ML estimates for known or invented materials

formula & symmetry & system & functional & work function [eV] \\
\hline
SbMn₄PTe₄ & I4/m, no. 87 & (310) facet & ML-r²SCAN & 4.86 \\